formula & symmetry & method & result \\
\hline
YZr₂Ni₃Sn₃ & #44 & ML-DFT-r2SCAN & permittivity at 633 nm (ε2) 20.2 \\
Sr2Y3Mg4Fe2Ag4 & P222 & ML-DFT-r2SCAN & colour CIELAB (L*) 81.9 \\